Predictions of a model fitted to DFT for real and hypothetical materials (not first-principles results):

ML-r2SCAN gives the (001) tetragonal BaNiF₄ surface in I4/mcm, No. 140 (from the bulk band edges) an ionization energy of 6.90 eV.
ML-r2SCAN predicts that the (10-1) surface of SrBiO3 in P21/c (from the bulk band edges) has an ionization energy of 4.63 eV.